Please note that all values here are machine-learned estimates of the indicated method's results, not actual calculations or measurements. Some random noise has been added.

Within ML-predicted r2SCAN, the segregation energy (minimum dopant energy over interface sites minus its energy within the semiconductor) for the Ni interstitial at the interface that Si(111) forms with VIr (remark: an idealized interface) comes to about -1.4 eV.
Method: ML-predicted HSE06; property: complex binding energy (sum of the two neutral formation energies minus that of the neutral pair); structure: the nearest-neighbour configuration of Br occupying one N site and Mg occupying one Si site in Si3N4 (P63/m); value: about 6.5 eV.
The ML-predicted r2SCAN+rVV10 data give the relaxed work of separation (impurity left on the energetically preferred surface) for the Ag(111)/rutile-type GeO2(101) interface after the addition of Zr at a dose of 8.7e14 cm^-2 (remark: this method failed a lab check: a work of adhesion's change between two substrates) as 2.2 J/m².
Question: For VSi-ended V3Si(001) (A15 structure) coated with In(101), with 9.2e14 atoms/cm² of F at the boundary (remark: this method has passed no lab check, and failed one on pairs that react), what is the relaxed work of adhesion in ML-predicted r2SCAN+rVV10? Answer: 0.9 J/m2.
At the ML-predicted r2SCAN+rVV10 level, the relaxed work of adhesion for the W(110)-on-TiN(110) (rock salt structure) interface carrying O at a dose of 1.1e15 cm^-2 (remark: this method has passed no lab check, and failed one on pairs that react) is 2.5 J/m2.
For the association energy (energy released on pairing, with all species neutral) for the 1NN complex of one Ni atom in an interstitial position with Br at a site normally held by Si in silicon, the ML-predicted HSE06 value is 1.28 eV.
In ML-predicted HSE06, the pair stabilization energy (energy saved by combining two neutral defects into a neutral complex) associated with a single S atom replacing N adjacent to Cl occupying one N site in BN (F-43m) is about 1.3 eV.
With exchange and correlation described by ML-predicted HSE06, the interstitial trapping energy (energy before capture minus energy after, neutral charge states throughout) for Ge containing a single Ru interstitial attached to a vacancy decorated with one Be on adjacent substitutional sites is 3.5 eV.
With exchange and correlation described by ML-predicted HSE06, the binding energy (neutral pair relative to its separate neutral parts, positive if bound) for Cr at an interstitial site in the first coordination shell of one Y atom in place of a host Cd atom in CdTe is 0.7 eV.
Property: relaxed separation work (lower of the values for leaving the impurity on the film or on the substrate); system: V(110) deposited over 0.33 ML of O on V-ended V2AlC(0001) (211 MAX structure) (remark: not checked against measurements); ML-predicted r2SCAN value: 4.3 J/m2.
The ML-predicted HSE06 result for the complex binding energy (sum of the two neutral formation energies minus that of the neutral pair) of the Sr_W substitutional defect paired with the Ti-on-W substitution at nearest-neighbour distance in WS2 (P63/mmc) is about 0.6 eV.
The binding energy (drop in energy from two distant neutral defects to one neutral pair) that ML-predicted HSE06 assigns to the nearest-neighbour configuration of a single Ga atom replacing Mg and the Cl_O substitutional defect in rock-salt MgO is 0.4 eV.
The interfacial segregation energy (energy at the preferred interface site, taking the semiconductor interior as zero) for ZrSi (FeB type) on Si(110) with Be occupying one Si site at the interface (remark: an idealized interface), according to ML-predicted r2SCAN, is -2.33 eV.
With ML-predicted HSE06, the association energy (energy released on pairing, with all species neutral) for a single Cu atom replacing Ge immediately neighbouring an interstitial W atom in Ge is 2.04 eV.
Note that the ML-predicted HSE06 pairing energy (isolated neutral defects minus neutral pair, positive if bound) for the nearest-neighbour pair of O at a site normally held by Si and the Sb-on-Si substitution in SiGe (F-43m) is about 0.46 eV.
Next is a complex of Ga at a site normally held by C and a single Hf atom replacing C at nearest-neighbour separation in diamond, where ML-predicted HSE06 puts the defect-pair binding energy (all species neutral, positive for attraction) at about 0.7 eV.
